Rough figures, taken from calculations and perturbed at random

Calculations on Si on interstitial sites carrying total charge +4 in ZrO2 (P21/c) (monoclinic) with approximate r2SCAN yield a migration energy (within the (1 0 0) plane) of 2.42 eV.

With approximate HSE06, we obtain for the N_O substitutional defect as a nearest neighbour of the Ca-on-Y substitution in bixbyite Y2O3 a fixed-charge binding energy for Ca_Y(-1) + N_O(+4) → Ca_Y–N_O(+3) of 1.76 eV.

Calculations on a vacant oxygen site in monoclinic HfO2 (P21/c) with approximate HSE06 yield an energy of the -1/-2 transition above the valence band top of 5.79 eV.

Calculations on Ta on Hf's site next to a vacancy of O in HfZrO4 (Pc) (an ordered alloy) with approximate HSE06 yield a (-2/-3) level measured from the valence band maximum of 5.06 eV.

With approximate HSE06, we obtain for tin in place of one gallium atom beside substitutional nitrogen on the oxygen sublattice in β-Ga2O3 (C2/m) a transition level below conduction band (+2/+1) of 3.48 eV.

With approximate HSE06, we obtain for Be migration by the interstitial mechanism in InGaAs2 (P-4m2) (ordered zinc-blende, charge +2) a rate-limiting migration barrier (within the (0 0 1) plane) of 0.74 eV.

Calculations on Ca at a La site paired with substitutional Si on the Al sublattice in rhombohedral LaAlO3 with approximate HSE06 yield a binding energy (positive if they attract) (Fermi level at the conduction band's bottom) of 0.18 eV.

With approximate r2SCAN, we obtain for interstitial Ti carrying total charge +4 in In2O3 (bixbyite) (remark: In r2SCAN a form with the displaced host atom further from the guest, or the host further rearranged, lies up to 0.2 eV below the lowest compact form) a migration barrier (in all three dimensions) of 1.15 eV.

With approximate HSE06, we obtain for N on O's site next to a vacancy of O in wurtzite ZnO a transition level above valence band (+1/-1) of 1.92 eV.

With approximate HSE06, we obtain for the Ge_Al-V_N pair in w-AlN an association energy for Ge_Al(-1) + v_N(-1) → Ge_Al–v_N(-2) of 2.82 eV.

With approximate HSE06, we obtain for substitutional Al on the Ti site and the F_O substitutional defect side by side in rutile TiO2 (P42/mnm) (remark: sensitive to the host's soft mode) a fixed-charge binding energy for Al_Ti(-1) + F_O(+1) → Al_Ti–F_O(0) of 0.25 eV.

Calculations on a complex of As occupying one C site and an interstitial C atom at nearest-neighbour separation in diamond (C) with approximate HSE06 yield an energy gain upon As_C(+1) + C_i(-1) → As_C–C_i(0) of 4.43 eV.